In place of calculations or measurements, all entries below give a machine-learned model's estimate of what the named method would yield. Some random noise has been added.

Estimated HSE06 cluster binding energy (isolated neutral vacancy and dopants minus the neutral cluster) for the SGaV cluster in germanium: 3.24 eV.
The estimated HSE06 interstitial trapping energy for a single Si2V defect in α-germanium after capturing an extra B atom between lattice sites (remark: all defects neutral) is 6.3 eV.
The predicted binding energy (energy released on pairing) for neutral defects for the complex formed by substitutional B and F in an interstitial position in diamond-cubic Ge, using estimated HSE06, is about 0.6 eV.
Turning to a Sr substitutional on Si complexed with a Ge vacancy in zinc-blende SiGe (F4̄3m, chemically ordered alloy), the estimated HSE06 binding energy (positive if they attract) (between neutral defects) amounts to 3.1 eV.
The short answer is that the estimated HSE06 Eb (energy released on pairing) for neutral defects for a Re substitutional on Si complexed with a Zr substitutional on Ge (ReSi–ZrGe) in zinc-blende Si0.5Ge0.5 (an ordered alloy) is 2.5 eV.
For a single Ni interstitial attached to the vacancy-dopant cluster AlV in diamond cubic Si (Fd-3m) (remark: all defects neutral), the estimated HSE06 stepwise interstitial binding energy is 3.0 eV.
The estimated HSE06 trap binding energy (last interstitial only, all species neutral, positive if trapped) for the S interstitial held at a vacant site bordered by two Be in substitutional positions in diamond-cubic Ge (No. 227) is about 5.10 eV.
The short answer is that the estimated HSE06 trapping energy (energy released when the neutral cluster binds one more neutral interstitial) for the defect in diamond cubic Si made by adding the Ag_i defect to the dopant-decorated vacancy Mg3V is 2.98 eV.
